{"compound": "BaTiTeO5F2", "space_group": "P2_1/c", "system": "temp. 300 K", "method": "ML-r²SCAN", "phonon frequency below which 90% of the heat is carried [1/cm]": 333}